{"formula": "In₄AgTe₂S₃", "sg": "Pna2₁", "xc": "ML-r2SCAN+rVV10", "elastic shear modulus [GPa]": 12.2}
{"formula": "Pt2Al", "sg": "Pnma", "case": "(011) surface", "xc": "ML-r²SCAN", "electron work function [eV]": 4.93}